Estimates from a network trained on simulations for possibly hypothetical materials (not calculations):

AlY2Ge3 [Pnma, No. 62] / ML-DFT (r2SCAN) (remark: without LO-TO splitting) / maximum zone-center phonon frequency (no LO-TO splitting) 319 cm^-1
SnB2O4 [I212121] / ML-r2SCAN+rVV10 / formation energy from the elements -2.23 eV/atom
Pd2Si(0001) on a CaBr2(100) substrate / ML-r2SCAN+rVV10 with HSE06 band edges (remark: this method failed a lab check) / barrier height ΦBn 2.78 eV
C11H15LaO10 [P-1, No. 2] / ML-DFT (r2SCAN) / static dielectric constant 4.89